Predictions of a model fitted to DFT for possibly hypothetical materials (not simulated directly):

Crystal	Space group	System	Method	Remark	(-1/0) level relative to the valence band maximum [eV]
monoclinic Mg2V2Se7	P21/c	v_V	ML-HSE06	further charges may be stable	0.96
tetragonal Mg4BeS5	I-4m2	N_S	ML-r2SCAN with HSE06 band edges	further charges may be stable	1.25
GaSnTaO6	P21/c	W on Ta's site	ML-r2SCAN+rVV10 with HSE06 band edges	further charges may be stable	4.10
orthorhombic Ag2HgSiS4	Pmn21	V_S	ML-r2SCAN with HSE06 band edges	further charges may be stable	1.43
tetragonal Ag4SiP8	I41/a	V_Si	ML-DD-RSH-CAM	further charges may be stable	0.74
monoclinic CdSnSbP	Cc	Hf_Sb	ML-r2SCAN+rVV10 with HSE06 band edges	further charges may be stable	0.28
rhombohedral CdIn4As4S	R3m	C_As	ML-r2SCAN+rVV10 with HSE06 band edges	further charges may be stable	0.03
orthorhombic yttrium molybdate (Y2Mo3O12)	Pba2	H_i	ML-DD-RSH-CAM	further charges may be stable	6.50
CaTi2WO8	C2/m	interstitial Ca	ML-r2SCAN with HSE06 band edges	further charges may be stable	3.49
Ag2MgGeO4	I-4	Co on Mg's site	ML-r2SCAN with HSE06 band edges	further charges may be stable	2.57
Rb2Se2	P-62m	N on Se's site	ML-r2SCAN+rVV10 with HSE06 band edges	further charges may be stable	1.88
monoclinic Gd3ONS2	C2/m	C_N	ML-r2SCAN with HSE06 band edges	further charges may be stable	1.78
double half-Heusler Ti2Ni2InSb	-	Sn_Sb	ML-HSE06	further charges may be stable	0.03
hexagonal LiSnP	P63mc	Ge_P	ML-r2SCAN with HSE06 band edges	further charges may be stable	0.03
orthorhombic BiScHfGeSe6	Pmn21	I_Se	ML-r2SCAN with HSE06 band edges	further charges may be stable	1.39
monoclinic Sr2GaGeN	P21/m	C_N	ML-r2SCAN with HSE06 band edges	further charges may be stable	0.16
cubic ordered Sn0.375Ge0.5Si0.125	P-43m	P_Si	ML-DD-RSH-CAM	further charges may be stable	0.72
monoclinic Sr7Mg21ScTi7N29	Cm	S_N	ML-HSE06	further charges may be stable	3.24
orthorhombic germanium selenide (GeSe)	Pnma	Br_Se	ML-r2SCAN+rVV10 with HSE06 band edges	further charges may be stable	1.24
K2GdF5	Pnma	Co on Gd's site	ML-r2SCAN with HSE06 band edges	further charges may be stable	4.28
triclinic BiAs2S4	P1	C_As	ML-r2SCAN with HSE06 band edges	further charges may be stable	0.57
rhombohedral Sm6OsO12	R-3	Si_Os	ML-r2SCAN with HSE06 band edges	further charges may be stable; 4f levels left out	0.82
triclinic MnSi4P5	P1	Po_P	ML-DD-RSH-CAM	further charges may be stable	1.08
tetragonal zinc silicon arsenide (ZnSiAs2)	I-42d	V_As	ML-HSE06	further charges may be stable	0.64